Properties predicted by machine learning for materials that may not exist

formula & space group & system & theory & 50% thermal conductivity accumulation frequency [cm⁻¹] \\
\hline
TaGaO$_{4}$ & Pnc2, orthorhombic & at T = 300 K & ML-DFT-r2SCAN & 67.8 \\